Machine-learning estimates, not calculations

bcc Cr(110) on top of monoclinic MgGeO₃(110) by ML-estimated r2SCAN+rVV10 (remark: this method failed a lab check: work of separation) → work of separation 1.8 J/m²
hexagonal Nd(0001) on top of hexagonal YCu₅(10-10) by ML-estimated r2SCAN+rVV10 → work of separation 2.3 J/m²
Ir(001) on Y-terminated aluminium diboride-type YB₂(0001) by ML-estimated r2SCAN+rVV10 (remark: this method has passed no lab check, and failed one on pairs that react) → work of separation 5.3 J/m²
P63/mmc MoTe2(0001) on Pnma Mg2SiO4(100) by ML-estimated r2SCAN+rVV10 → work of separation 0.4 J/m²